Q: What does ML-r2SCAN with HSE06's shift give for amorphous Te35Sb32Ge21Se12 (remark: a learned potential made the glass; this method failed a lab check)?
A: The predicted optical band gap Eg from the Tauc plot is 0.5 eV.

Task: estimate the ML-r2SCAN with HSE06's shift result for amorphous Zr0.51Te0.29Hf0.2O1.29N0.48 (remark: a learned potential made the glass; this method failed a lab check).
Answer: predicted optical band gap Eg from the Tauc plot 3.2 eV

Q: What does ML-r2SCAN with HSE06's shift give for amorphous GeO2-Ta2O5 (molar ratio 71.8:28.2) (remark: a learned potential made the glass; this method failed a lab check)?
A: The predicted optical band gap Eg from the Tauc plot is 5.0 eV.

Q: What does ML-r2SCAN with HSE06's shift give for amorphous SnO2-ZnO-Ta2O5 (molar ratio 83.2:11.6:5.3) (remark: a learned potential made the glass; this method failed a lab check)?
A: The predicted optical band gap Eg from the Tauc plot is 2.6 eV.

Q: What does ML-r2SCAN with HSE06's shift give for amorphous Nb38As16Sb4Se42 (remark: a learned potential made the glass; this method failed a lab check)?
A: The predicted optical band gap Eg from the Tauc plot is 1.9 eV.

Task: estimate the ML-r2SCAN with HSE06's shift result for amorphous Hf75Si16Ni9 oxide (remark: a learned potential made the glass; this method failed a lab check).
Answer: predicted optical band gap Eg from the Tauc plot 5.2 eV

Q: What does ML-r2SCAN with HSE06's shift give for amorphous Se43S31Sb26 (remark: a learned potential made the glass; this method failed a lab check)?
A: The predicted optical band gap Eg from the Tauc plot is 1.3 eV.

Q: What does ML-r2SCAN with HSE06's shift give for amorphous Sb48S36Se11Ge5 (remark: a learned potential made the glass; this method failed a lab check)?
A: The predicted optical band gap Eg from the Tauc plot is 0.9 eV.

Task: estimate the ML-r2SCAN with HSE06's shift result for amorphous La17Se59S18Te6 (remark: a learned potential made the glass; this method failed a lab check).
Answer: predicted optical band gap Eg from the Tauc plot 1.5 eV

Task: estimate the ML-r2SCAN with HSE06's shift result for amorphous La2O3-HfO2-SiO2-BaO (molar ratio 28.2:26.9:25.6:19.2) (remark: a learned potential made the glass; this method failed a lab check).
Answer: predicted optical band gap Eg from the Tauc plot 5.5 eV

Task: estimate the ML-r2SCAN with HSE06's shift result for amorphous Hf41Ge36Ta23 oxide (remark: a learned potential made the glass; this method failed a lab check).
Answer: predicted optical band gap Eg from the Tauc plot 5.1 eV

Task: estimate the ML-r2SCAN with HSE06's shift result for amorphous Al0.5W0.5O1.15N0.73 (remark: a learned potential made the glass; this method failed a lab check).
Answer: predicted optical band gap Eg from the Tauc plot 3.4 eV

Q: What does ML-r2SCAN with HSE06's shift give for amorphous S39Mo25Sb20Se16 (remark: a learned potential made the glass; this method failed a lab check)?
A: The predicted optical band gap Eg from the Tauc plot is 1.6 eV.

Q: What does ML-r2SCAN with HSE06's shift give for amorphous TiO2-La2O3 (molar ratio 71.8:28.2) (remark: a learned potential made the glass; this method failed a lab check)?
A: The predicted optical band gap Eg from the Tauc plot is 4.4 eV.

Q: What does ML-r2SCAN with HSE06's shift give for amorphous La61Si22Pt13Ba4 oxide (remark: a learned potential made the glass; this method failed a lab check)?
A: The predicted optical band gap Eg from the Tauc plot is 4.5 eV.

Q: What does ML-r2SCAN with HSE06's shift give for amorphous Co80Si20 oxide (remark: a learned potential made the glass; this method failed a lab check)?
A: The predicted optical band gap Eg from the Tauc plot is 3.8 eV.

Q: What does ML-r2SCAN with HSE06's shift give for amorphous Hf71Al23Ti6 oxide (remark: a learned potential made the glass; this method failed a lab check)?
A: The predicted optical band gap Eg from the Tauc plot is 4.5 eV.

Q: What does ML-r2SCAN with HSE06's shift give for amorphous Ta2O5-Nb2O5-Al2O3 (molar ratio 71:15:14) (remark: a learned potential made the glass; this method failed a lab check)?
A: The predicted optical band gap Eg from the Tauc plot is 4.5 eV.

Q: What does ML-r2SCAN with HSE06's shift give for amorphous La73Zn18P9 oxide (remark: a learned potential made the glass; this method failed a lab check)?
A: The predicted optical band gap Eg from the Tauc plot is 4.8 eV.

Q: What does ML-r2SCAN with HSE06's shift give for amorphous Al2O3-GeO2 (molar ratio 44.9:55.1) (remark: a learned potential made the glass; this method failed a lab check)?
A: The predicted optical band gap Eg from the Tauc plot is 4.6 eV.

Q: What does ML-r2SCAN with HSE06's shift give for amorphous Se66Al23In11 (remark: a learned potential made the glass; this method failed a lab check)?
A: The predicted optical band gap Eg from the Tauc plot is 1.8 eV.

Task: estimate the ML-r2SCAN with HSE06's shift result for amorphous HfO2-SiO2-Al2O3 (molar ratio 51.7:33.3:14.9) (remark: a learned potential made the glass; this method failed a lab check).
Answer: predicted optical band gap Eg from the Tauc plot 5.9 eV

Task: estimate the ML-r2SCAN with HSE06's shift result for amorphous Na39Si34Hf27 oxide (remark: a learned potential made the glass; this method failed a lab check).
Answer: predicted optical band gap Eg from the Tauc plot 5.9 eV

Task: estimate the ML-r2SCAN with HSE06's shift result for amorphous GeO2-HfO2-In2O3 (molar ratio 68.1:25.5:6.4) (remark: a learned potential made the glass; this method failed a lab check).
Answer: predicted optical band gap Eg from the Tauc plot 4.4 eV